Estimates, from a fitted model

Columns: ML-estimated melting point [kelvin]; ML-estimated volume per atom [Å³]
STeF2 387 21
Sc₇OsF₁₅ 1445 13.2
La₁₁Sb₃O₂₄ 2304 15.2
BrSeTl 600 31
Mg₁₇Ga₁₂ 739 19.9
Ce₂P₁₂Sn 1219 21
Cs₂Ni 526 48
Rb₂GdH₅ 923 18.9
cubic MgAl (Pm3̄m) 900 19.6
PdSe2O8 (C2/m) 692 13.7
In0.9Hg0.1 403 25
LaEu₃GeO₈ 2125 14.1
Cr₂Sc 1735 15.5
Ga₄Fe₂Sb₂Te₃S₈ 1082 24
ZrMo6S8 1661 17.7
MnPdSi 1324 14.3
NaAl 771 23
Na24Ge136 713 22
MgTeMnSe₆ 874 25
Ag8PbO6 1042 15.4
CsNa₃AuCl₇ 639 27
Cs2SeBr6 899 34
tetragonal PtCrPO₆ (P4₂nm) 1577 10.5
potassium calcium bromide (KCaBr₃) 916 33
Ag0.2Te0.8 697 30
ErOs₂ 2689 17.6
orthorhombic SnH₂ (Pnma) 302 16.8
NaSi₆N₃Cl₁₆ 386 27
AlSi 956 18.4
AlGa2 452 18.0
BiHf₃ 1902 22
Ag₃LaCl₆ 744 25